The ML-estimated melting point T_m of Cd3Si3As4P2 equals 1140 K.
Worth remembering: Ba5Co3F19 has an ML-estimated melting temperature T_m of 1078 kelvins.